Q: What does ML-r²SCAN+U give for CaCuNiF6 (space group P42nm)?
A: The m_h* is 12.3 m₀.

Q: What does ML-HSE06 with spin-orbit coupling where it matters, averaged at 300 K, over all directions give for RbGaSb4 (space group Pnma, No. 62)?
A: The HSE06 mean hole effective mass m_h* is 0.34 m₀.

Q: What does ML-r²SCAN give for InScO3 (space group P1, No. 1)?
A: The m_h* is 3.8 m₀.

Q: What does ML-r²SCAN give for Sr4(CN2)N2 (space group Pnma, No. 62)?
A: The m_h* is 5.6 m₀.

Q: What does ML-r²SCAN+U give for Ba2NdMoO6 (space group P-1, No. 2)?
A: The m_h* is 5.0 m₀.

Task: estimate the ML-r²SCAN+U result for ScTl3V14CrO36 (space group P1, No. 1).
Answer: m_h* 15.4 m₀

Task: estimate the ML-r²SCAN+rVV10 result for Ba3Hf2Sb2Te6Se4 (space group P-1).
Answer: m_h* 0.63 m₀

Q: What does ML-r²SCAN+rVV10 give for Cs2Rb3TlCl6 (space group C2/m, No. 12)?
A: The m_h* is 7.1 m₀.

Task: estimate the ML-r²SCAN result for Ba2CuO2F2 (space group I4/mmm).
Answer: m_h* 0.54 m₀

Q: What does ML-r²SCAN give for ZnAs (space group Pbca)?
A: The m_h* is 0.312 m₀.

Task: estimate the ML-r²SCAN+rVV10 result for ZnAl2SiAs4 (space group I-4, No. 82).
Answer: m_h* 0.47 m₀

Task: estimate the ML-r²SCAN+rVV10 result for AgScP2Te6 (space group P-31c, No. 163).
Answer: m_h* 1.01 m₀

Q: What does ML-r²SCAN give for SiF3 (space group R-3, No. 148)?
A: The m_h* is 3.4 m₀.

Q: What does ML-r²SCAN+U give for BaNiAs2O7 (space group P2_1/c, No. 14)?
A: The m_h* is 19.0 m₀.

Q: What does ML-r²SCAN+rVV10 give for KRbLa2Cd2O6 (space group P3)?
A: The m_h* is 3.6 m₀.

Q: What does ML-r²SCAN give for Rb4MoGa2O7 (space group P-1, No. 2)?
A: The m_h* is 16.7 m₀.

Q: What does ML-r²SCAN+U+rVV10 give for InPuVBr6 (space group P312)?
A: The m_h* is 2.66 m₀.

Q: What does ML-r²SCAN+U give for Na2ZnSiO4 (space group Imm2, No. 44)?
A: The m_h* is 4.5 m₀.

Task: estimate the ML-r²SCAN+rVV10 result for RbAuZrBr6 (space group P-31c).
Answer: m_h* 11.0 m₀

Task: estimate the ML-r²SCAN result for MgBe7Zn3Cd21O32 (space group Pmn21).
Answer: m_h* 2.45 m₀

Q: What does ML-r²SCAN give for TlAgSO4 (space group P6_3, No. 173)?
A: The m_h* is 4.3 m₀.

Task: estimate the ML-r²SCAN result for Fe3Ni3P3H3O17 (space group Pc, No. 7).
Answer: m_h* 17.5 m₀

Task: estimate the ML-r²SCAN result for RbInSe2O8 (space group P1, No. 1).
Answer: m_h* 7.7 m₀

Q: What does ML-r²SCAN give for KH2PO4 (space group Pnnm, No. 58)?
A: The m_h* is 11.7 m₀.